Machine-learning estimates, not calculations

At the ML-predicted HSE06 level, As_O-Ta_Hf in ferroelectric orthorhombic hafnium oxide shows a pairing energy (energy cost of separating the pair) for As_O′ + Ta_Hf^{•} ⇌ (As_O-Ta_Hf)^{×} of 0.82 eV.